| Crystal | Symmetry | System | Functional | Remark | Result |
|---|---|---|---|---|---|
| InGaMo6As10 | P4mm | - | ML-r2SCAN meta-GGA | - | formation energy -0.2 eV per atom |
| hexagonal CsSr2Li2ZnSb3 | P63/mmc, #194 | - | ML-r2SCAN+rVV10 | - | electron effective mass 0.5 electron masses |
| ZnO(10-10) with a Hf5Ge3 overlayer | - | - | ML-r2SCAN with HSE06 band edges | this method failed a lab check | electron barrier -0.3 eV |
| orthorhombic La10Ta3Nb3V6Ni14 | Amm2, #38 | - | ML-r2SCAN meta-GGA | - | bulk modulus 92 GPa |
| tetragonal TiNiRh4Zn2 | P4/mmm, #123 | - | ML-r2SCAN meta-GGA | - | plasma frequency 3.2 eV |
| MgZnO2 | P3m1 | Al on Zn's site, in the growth that favours it most | ML-r2SCAN with HSE06 band edges | further charges may be stable | formation energy with Fermi level in mid gap -0.8 eV |
| monoclinic Mg18Cd3Fe2Ni14O38 | P21, #4 | - | ML-r2SCAN+U | - | formation energy -2.1 eV per atom |
| film of crystalline Ti3WN4 on amorphous HfO2 | - | - | ML-r2SCAN meta-GGA | a learned potential made the glass; this method failed a lab check | effective work function 3.7 eV |
| ScB2 on CdSe(10-10) | - | - | ML-r2SCAN with HSE06 band edges | this method failed a lab check | electron barrier -0.1 eV |
| monoclinic Mg2PaN3 | C2/m, #12 | (100) facet | ML-r2SCAN meta-GGA | - | surface energy 1.0 J/m² |
| Pd(001) deposited on wolframite-structured MgWO4(−111) | - | - | ML-r2SCAN+rVV10 with HSE06 band edges | - | electron barrier 1.3 eV |
| trigonal Ti9C2O4 | P-3c1, #165 | (01-14) facet | ML-r2SCAN meta-GGA | - | work function 3.1 eV |
| Ta(110) on YOF(0001) (rhombohedral oxyfluoride structure) | - | - | ML-r2SCAN+rVV10 with HSE06 band edges | - | electron barrier 2.4 eV |
| film of IrTi on amorphous SiO2 | - | - | ML-r2SCAN meta-GGA | a learned potential made the glass | unrelaxed work of separation 2.0 J/m² |
| P21/m TaSe3(10-2) on Pnma Sr3SiO(010) | - | - | ML-r2SCAN+rVV10 with HSE06 band edges | this method failed a lab check | electron barrier 0.7 eV |
| monoclinic LaNb3O9 | C2/c, #15 | - | ML-r2SCAN+rVV10 | - | formation energy -3.1 eV per atom |
| tetragonal ordered Ca0.75Sr0.25Se | I4/mmm, #139 | - | ML-HSE06 hybrid DFT | - | estimated band gap 3.0 eV |
| CaRe on amorphous ZrO2 | - | - | ML-r2SCAN meta-GGA | a learned potential made the glass | unrelaxed work of separation 3.1 J/m² |
| CaCu2SnS4 | P3121 | (0001) surface, from the bulk band edges | ML-HSE06 hybrid DFT | - | ionization energy 4.8 eV |
| rhombohedral Ca2CoSi | R3m, #160 | - | ML-r2SCAN+rVV10 | - | shear modulus 13 GPa |
| a-Si14.4Sr13.6Sc10.3La2.9O52.4N6.5 | - | - | ML-HSE06 hybrid DFT | a learned potential made the glass | estimated gap with tail states 4.4 eV |
| SiO2(110) [I-42d] grown on hexagonal Hf(0001) | - | - | ML-r2SCAN+rVV10 | this method failed a lab check | work of separation 3.0 J/m² |
| TiSe2/monolayer PtTe2 | - | - | ML-r2SCAN+rVV10 | - | unrelaxed work of separation 0.3 J/m² |
| tetragonal Ti2Co5Au | I4/mmm, #139 | - | ML-r2SCAN meta-GGA | - | plasma frequency 3.3 eV |